Machine-learning estimates, not calculations

face-centered cubic Pd(100)/α-NdB3O6(10-1) was studied in surrogate r2SCAN+rVV10 (remark: this method failed a lab check: work of separation), where its W_sep equals 0.89 J/m2.

tetragonal Sr2TiO4(001)/cubic Si(110) was studied in surrogate r2SCAN+rVV10, where its W_sep equals 1.28 J/m2.

Within surrogate r2SCAN+rVV10, C2/m TaAs2(20-1) on Fm-3m Pb(100) is found to have a W_sep of 1.25 J/m2.

rhombohedral Sb(01-15)/monoclinic MgV2O6(001) was studied in surrogate r2SCAN+rVV10 (remark: this method failed a lab check: work of separation), where its W_sep equals 0.27 J/m2.

tetragonal MgH2(110)/orthorhombic MgB7(011) was studied in surrogate r2SCAN+rVV10, where its W_sep equals 1.98 J/m2.

cubic pyrochlore Ca2Ta2O7(100)/hexagonal CdSe(11-20) was studied in surrogate r2SCAN+rVV10, where its W_sep equals 0.73 J/m2.

rhombohedral Ni3S2(10-11)/orthorhombic Sr3As4(110) was studied in surrogate r2SCAN+rVV10 (remark: this method failed a lab check: work of separation), where its W_sep equals 1.04 J/m2.

Mn5Si3-type Y5Si3(10-10)/marcasite-type NiSb2(010) was studied in surrogate r2SCAN+rVV10, where its W_sep equals 2.15 J/m2.

Within surrogate r2SCAN+rVV10, cubic LuS(100)/cubic CoSi2(111) is found to have a W_sep of 1.99 J/m2.

orthorhombic BaZnF4(010)/orthorhombic LaLuO3(001) was studied in surrogate r2SCAN+rVV10, where its W_sep equals 1.05 J/m2.

the Y-terminated YB2(11−21) (aluminium diboride structure)/Ag(111) interface was studied in surrogate r2SCAN+rVV10 (remark: this method has passed no lab check, and failed one on pairs that react), where its W_sep equals 1.65 J/m2.

Within surrogate r2SCAN+rVV10, the MgTiO3(10−14) (ilmenite structure)/Li(110) interface (remark: this method failed a lab check: a work of adhesion's change between two substrates) is found to have a W_sep of 1.29 J/m2.

Within surrogate r2SCAN+rVV10, hexagonal NiSb(10-11)/cubic RuAl(100) is found to have a W_sep of 3.95 J/m2.

Within surrogate r2SCAN+rVV10, Pt(111) on ScN(001) (rock salt structure) (remark: this method failed its lab check) is found to have a W_sep of 2.18 J/m2.

hexagonal CuS(0001)/orthorhombic Ag3AsS4(010) was studied in surrogate r2SCAN+rVV10 (remark: this method failed a lab check: work of separation), where its W_sep equals 0.73 J/m2.

hexagonal NiAs(10-11)/hexagonal YSi2(11-20) was studied in surrogate r2SCAN+rVV10, where its W_sep equals 2.09 J/m2.